Machine-learning estimates for possibly hypothetical materials

Within ML-DFT-r2SCAN, amorphous Al58Si29Ta13 oxide (remark: a learned potential made the glass) is found to have a static dielectric constant of 7.6.
Within ML-DFT-r2SCAN, Y2Rh5In2Bi in P4/mbm is found to have a plasma frequency of 3.10 eV.
glassy Ge–Sb–Se (16 at.% Ge, 34 at.% Sb and 50 at.% Se) was studied in ML-r²SCAN+rVV10 (remark: a learned potential made the glass), where its Young's modulus equals 22.3 GPa.
W on Nb's site in KLi4NbO5 in P-1 was studied in ML-DFT-HSE06 (remark: further charges may be stable), where its transition level above valence band (0/-1) equals 4.96 eV.
Within ML-r²SCAN+rVV10, glassy aluminum silicon germanium lanthanum oxide (Si/(Al+Si+Ge+La) = 0.28, Ge/(Al+Si+Ge+La) = 0.16, La/(Al+Si+Ge+La) = 0.14) (remark: a learned potential made the glass) is found to have a Young's modulus of 89 GPa.
Within ML-DFT-HSE06, BaY2ZnO5(1 0 1) surface in I4/mcm (from the bulk band edges) is found to have an ionization energy of 5.94 eV.
Rb2ScBiSe4 in P2/m was studied in ML-r²SCAN+rVV10, where its hole mass equals 0.72 m_e.
NdTe (100) (Fm-3m) on Si3N4 (10-10) (P6_3/m) was studied in ML-r²SCAN+rVV10 with HSE06 band edges (remark: this method failed a lab check; 4f levels left out), where its electron barrier equals 3.27 eV.
Mg25Sc8ZnAg2Pd4 in Pmm2 was studied in ML-DFT-r2SCAN, where its formation energy equals -0.23 eV per atom.
Within ML-r²SCAN+rVV10, Al4Sb3P in I-42m is found to have a mean lattice thermal conductivity with one isotope of each element at 300 K by the Boltzmann equation in r2SCAN of 35 W/(m K).
1L-MoSe2 contacted by ZrTe2 was studied in ML-r²SCAN+rVV10 with HSE06 band edges (remark: this method failed a lab check), where its electron barrier equals 1.16 eV.
Within ML-DFT-r2SCAN, Li3Y7As4Se10 in P-1 (for T = 300 K) is found to have an isotopically pure lattice thermal conductivity of 2.43 W/(m K).